## Y4Ni3Zn (space group No. 2)
ML-DFT (r2SCAN) results
bulk modulus: 73 GPa